Compound & Symmetry & Functional & Electron mass (in the ab plane) [m_e] \\
\hline
La$_3$S$_8$Tl$_4$Y & R$\bar{3}$m, #166 & ML-r2SCAN+rVV10 & 1.05 \\